Neither calculated nor measured, every value below is a machine-learned model's estimate of what the named method would find. Some random noise has been added.

Turning to Cr(110) bonded to KCl(110) (rock salt structure) with an amount of H equivalent to 0.28 ML in between (remark: this method failed a lab check: a work of adhesion's change between two substrates), the estimated r2SCAN+rVV10 relaxed adhesion energy (work per area to split the interface, minimized over which surface keeps the impurity) amounts to 0.6 J/m2.
The estimated r2SCAN+rVV10 number for the work of adhesion (energy per area to part the interface into relaxed surfaces, leaving the impurity where the energy is lower) of W(110) on rock salt-type TiN(110) with 5.9e14 C atoms per square centimetre between them (remark: this method has passed no lab check, and failed one on pairs that react) is 4.0 J/m2.
Modelling the Rh(111)/baddeleyite-type ZrO2(-111) interface after the addition of 9.0e14 atoms/cm² of Cl (remark: this method failed a lab check: a work of adhesion's change between two substrates) with estimated r2SCAN+rVV10, one finds that the impurity-modified work of separation is 0.45 J/m².
Modelling the Sn(100)/MoB(110) (α-MoB structure) interface with a sheet density of 6.3e14 Zr atoms per cm² (remark: not checked against measurements) with estimated r2SCAN, one finds that the interfacial work of separation is 2.33 J/m².
